Estimates for ideal, clean interfaces

{"compound": "Pm-3m MgAu(100) on P-6m2 TaN(11-20)", "method": "surrogate r²SCAN+rVV10", "interface separation energy [J m⁻²]": 2.5}